Compound, Symmetry, System, Functional, Remark, Result
ErAu/α-Ga2O3(0001) stack, -, -, ML-r²SCAN, -, interface energy E_int -4.61 J m-2
MoSeO6, R-3, -, ML-r²SCAN, -, mh* 2.63 mₑ
Cu64Fe26P10 metallic glass, -, -, ML-r²SCAN, a learned potential made the glass, formation energy per atom 0.06 eV/atom
Pt12Ni3Cu12Zn4Hf3, P-1, -, ML-r²SCAN, -, free-carrier plasma frequency 3.28 eV
Cr5Mo4, I4/mmm, (116) surface, ML-RPBE, -, hydrogen adsorption energy calculated with the RPBE functional -0.68 eV
Cu2WS4 (copper tungsten sulfide), I-42m, Nb substitutional on W, ML-r2SCAN+rVV10 with HSE06 band edges, further charges may be stable, transition level ε(-/0) measured from the VBM 0.60 eV
UCe2LaO8, Pmmm, -, ML-r²SCAN, without LO-TO splitting, ω_max(Γ) 606 cm⁻¹
SnGa6Zn, P4/mmm, -, ML-r2SCAN+rVV10, -, enthalpy of formation 0.16 eV/atom